Machine-learning estimates, not calculations

{"formula": "TaSb2(001) (C2/m)/Cu2SiS3(010) (Cc) junction", "xc": "ML-estimated r2SCAN+rVV10", "remark": "this method failed a lab check: work of separation", "interface separation energy [J/m2]": 1.98}